Surrogate-model predictions

protactinium(110) [I4/mmm]/copper aluminum oxide (11-20) [R-3m] interface; surrogate r²SCAN+rVV10 (remark: this method failed a lab check: work of separation); work of separation per unit area 2.37 J/m2
chromium(110) [Im-3m]/Fe3Al2Si4(021) [Cmcm] interface; surrogate r²SCAN+rVV10; work of separation per unit area 4.1 J/m2
hafnium(10-11) [P63/mmc]/SrMg(110) [Pm-3m] interface; surrogate r²SCAN+rVV10; work of separation per unit area 1.92 J/m2
boron arsenide (110) [F-43m]/VFeSb(110) [F-43m] interface; surrogate r²SCAN+rVV10; work of separation per unit area 2.24 J/m2
aluminum diboride (10-11) [P6/mmm]/terbium oxytelluride (103) [I4/mmm] interface; surrogate r²SCAN+rVV10 (remark: this method failed a lab check: work of separation); work of separation per unit area 1.23 J/m2
P4/mmm FePt(100) on Pm-3m BaMoO3(100); surrogate r²SCAN+rVV10; work of separation per unit area 3.31 J/m2
nickel phosphorus trisulfide (001) [C2/m]/gallium nitride (11-20) [P63mc] interface; surrogate r²SCAN+rVV10; work of separation per unit area 0.42 J/m2
tantalum arsenide (001) [I41md]/Ba2ZnBi2(010) [Ibam] interface; surrogate r²SCAN+rVV10 (remark: this method failed a lab check: work of separation); work of separation per unit area 1.58 J/m2